Surrogate-model predictions

| crystal | functional | remark | work of separation [J/m²] |
|---|---|---|---|
| ErAs(100) [Fm-3m] grown on BaS(100) [Fm-3m] | ML-r2SCAN+rVV10 | this method failed a lab check: work of separation | 0.51 |
| P63/mmc Ti3Al(10-10) on Pnnm FeSe2(001) | ML-r2SCAN+rVV10 | this method failed a lab check: work of separation | 3.88 |
| Al(001) in contact with C-terminated Ti3AlC(111) (antiperovskite structure) | ML-r2SCAN+rVV10 | this method has passed no lab check, and failed one on pairs that react | 3.31 |
| La2O3(0001) [P-3m1] grown on MgAl2C2(0001) [P-3m1] | ML-r2SCAN+rVV10 | - | 1.04 |
| Fm-3m Ag(110) on F-43m GaN(110) | ML-r2SCAN+rVV10 | this method failed a lab check: work of separation | 1.28 |
| Cu2ZnGeTe4(100) [I-4] grown on Sr2Nb2O7(010) [Cmc2_1] | ML-r2SCAN+rVV10 | - | 0.21 |
| SrCl2(111) [Fm-3m] grown on Ag2BaSnSe4(010) [I222] | ML-r2SCAN+rVV10 | - | 0.22 |
| PaAs2(001) [P4/nmm] grown on YAg(100) [Pm-3m] | ML-r2SCAN+rVV10 | - | 2.19 |
| I4/mmm Ba2HfS4(001) on Immm K2PtS2(001) | ML-r2SCAN+rVV10 | - | 0.43 |
| Cu(100) [Fm-3m] grown on LiTa3O8(110) [C2/c] | ML-r2SCAN+rVV10 | this method failed a lab check: work of separation | 0.7 |
| Ho(0001) [P6_3/mmc] grown on HfO2(101) [P4_2/nmc] | ML-r2SCAN+rVV10 | this method failed a lab check: work of separation | 2.22 |
| Rh(111) [Fm-3m] grown on AlF3(0001) [R-3c] | ML-r2SCAN+rVV10 | this method failed a lab check: work of separation | 0.41 |
| NbGe2(10-10) [P6_222] grown on MnF2(110) [P4_2/mnm] | ML-r2SCAN+rVV10 | this method failed a lab check: work of separation | 1.25 |
| MoP(10-11) [P-6m2] grown on CaCO3(0001) [R-3c] | ML-r2SCAN+rVV10 | this method failed a lab check: work of separation | 0.86 |
| Y5Ge3(10-10) [P6_3/mcm] grown on NbB(010) [Cmcm] | ML-r2SCAN+rVV10 | - | 3.28 |
| Im-3m V(110) on Pm-3m NbO(100) | ML-r2SCAN+rVV10 | - | 4.68 |
| Nb2AlC(0001) [P6_3/mmc] grown on CaSnO3(001) [Pnma] | ML-r2SCAN+rVV10 | this method failed a lab check: work of separation | 4.2 |
| Co(0001) on TiB(210) (FeB structure) | ML-r2SCAN+rVV10 | this method has passed no lab check, and failed one on pairs that react | 4.61 |
| BaNiO3(10-10) [P6_3/mmc] grown on CaTiO3(001) [Pnma] | ML-r2SCAN+rVV10 | - | 0.7 |
| Pt(100) [Fm-3m] grown on CrN(100) [Fm-3m] | ML-r2SCAN+rVV10 | this method failed a lab check: work of separation | 2.51 |
| CaCO3(10-14) [R-3c] grown on ZnO(10-10) [P6_3mc] | ML-r2SCAN+rVV10 | - | 1.31 |
| AlPO4(0001) [P3_121] grown on MgI2(0001) [P-3m1] | ML-r2SCAN+rVV10 | - | 0.26 |
| AuSn4(010) [Ccce] grown on Ta2C(0001) [P-3m1] | ML-r2SCAN+rVV10 | - | 3.17 |
| PrHg(110) [Pm-3m] grown on CoPt(001) [P4/mmm] | ML-r2SCAN+rVV10 | - | 3.56 |